Compound & Space group & Theory & Result \\
\hline
tetragonal Sr8V12Ag2Ge3Rh & I4mm & ML-DFT (r2SCAN) & interband part of Im ε(ω) at a photon energy of 1 eV 24.6 \\
monoclinic Zn3OF4 & Cc & ML-DFT (r2SCAN) & Young modulus 80 GPa \\
triclinic K2Rb2SmNp3S8 & P-1 & ML-r²SCAN+rVV10 & energy offset of the next same-spin conduction band 0.15 eV \\
hexagonal Ag2Ga2Te3S & P6222 & ML-r²SCAN+rVV10 and r²SCAN & wavenumber of the most intense infrared band 322 cm-1 \\
orthorhombic Mn5Rh & Amm2 & ML-DFT (r2SCAN) & RMS Fermi velocity 2.62 ×10⁵ m/s \\
tetragonal ScPd2Ge2 & P4/nmm & ML-DFT (r2SCAN) & interband part of Im ε(ω) at a photon energy of 0.5 eV 56 \\
Au2VS6 & P-1 & ML-r²SCAN+rVV10 & elastic constant C44 14.3 GPa \\
hexagonal Y2MnSiGe3Rh & P63/mmc & ML-DFT (r2SCAN) & plasmonic FOM (−Re ε/Im ε) at 633 nm 0.01 \\
LaDy3Sc2Au3 & P-4m2 & ML-DFT (r2SCAN) & lowest plasmon excitation energy 12.0 eV \\
triclinic C24H20Br2Sb2Sc4 & P-1 & ML-r²SCAN+rVV10 & modulus of hydrostatic compression 17 GPa \\
orthorhombic K2PrCl5 & Pnma & ML-r²SCAN+rVV10 shifted to the HSE06 gap & direct absorption coefficient at 589 nm 0.0 per μm \\
Ga37As34 & P3m1 & ML-r²SCAN+rVV10 & figure of merit ρλ along the optimal transport axis 54.0 ×10⁻¹⁶ Ω m² \\